Machine-learning estimates, not calculations

C15 MgCu2 (111) with a tetragonal MoSi2 (101) overlayer by estimated r2SCAN+rVV10 -> work of separation 3.4 J/m²
orthorhombic LaInO3 (001) with an orthorhombic LaYO3 (100) overlayer by estimated r2SCAN+rVV10 -> work of separation 2.4 J/m²
rhombohedral AlF3 (01-12) with a β-CdUO4 (010) overlayer by estimated r2SCAN+rVV10 -> work of separation 0.7 J/m²
Cmcm CrB(111) on P4/mbm Nb3B2(110) by estimated r2SCAN+rVV10 -> work of separation 4.8 J/m²